Surrogate-model predictions

When a complex of a single H interstitial and an interstitial Cl atom at nearest-neighbour separation in germanium is calculated with surrogate HSE06, the binding energy of the complex formed via Cl_i(+1) + H_i(-1) → Cl_i–H_i(0) is 1.39 eV.

We ran ML-predicted HSE06 on a complex of Be in place of one Al atom and Hf replacing an Al atom in α-Al2O3 in R-3c (remark: shallow levels aren't counted) and found that its -1/-2 level relative to the VBM is 7.75 eV.

We ran estimated HSE06 on a nearest-neighbor pair of a Mn interstitial and a C_Si substitution in zinc-blende SiGe (an ordered alloy) and found that its binding energy associated with C_Si(0) + Mn_i(+2) → C_Si–Mn_i(+2) is 0.25 eV.

When S on O's site next to a vacancy of Si in orthorhombic Si2N2O is calculated with surrogate HSE06, the fixed-charge binding energy for S_O(+1) + v_Si(+1) → S_O–v_Si(+2) is 6.33 eV.

When Te on O's site next to Ti on Zr's site in ZrSiO4 in I41/amd is calculated with surrogate HSE06, the pair binding energy at total charge 0 is 0.83 eV.

We ran surrogate HSE06 on Be on Zr's site next to interstitial O in monoclinic ZrO2 and found that its complex binding energy with E_F at the host's own trapped hole's level is 0.37 eV.

When substitutional Ta on the Hf site with substitutional Ti on the Hf site as its nearest neighbour in HfO2 in Pca21 is calculated with ML-estimated HSE06, the energy lowering upon pairing, Ta_Hf(+1) + Ti_Hf(0) → Ta_Hf–Ti_Hf(+1) is 0.15 eV.

We ran estimated HSE06 on a nearest-neighbor pair of a Co interstitial and Te in place of one Si atom in silicon (remark: shallow levels aren't counted) and found that its +3/+2 charge-state transition energy above the VBM is 0.13 eV.

When a complex of an Al atom occupying a Si site and interstitial Li in quartz (SiO2) in P3221 is calculated with ML-estimated HSE06, the energy released by the reaction Al_Si(-1) + Li_i(-1) → Al_Si–Li_i(-2) is -0.27 eV.

We ran surrogate r2SCAN on the interstitial Cr atom in charge state 0 in GaAs in F-43m (zinc-blende) and found that its hopping barrier for long-range diffusion is 0.59 eV.

We ran ML-predicted r2SCAN on interstitial W with charge +1 in ZnTe in F-43m (zinc-blende) and found that its diffusion barrier is 1.09 eV.

When Co in interstitial configuration [+3] in ZnO (wurtzite) is calculated with ML-estimated r2SCAN, the hopping barrier for long-range diffusion is 1.15 eV.